Estimates for ideal, clean interfaces

At the ML-r²SCAN+rVV10 level, hexagonal Be(10-11) on an orthorhombic Pt₂Ge₃(100) substrate shows a work of separation (WoS) of 2.88 J m⁻². At the ML-r²SCAN+rVV10 level, Ca(111)/Si-terminated FeSi-type CoSi(111) (remark: this method has passed no lab check, and failed one on pairs that react) shows an interfacial cleavage energy of 2.61 J m⁻².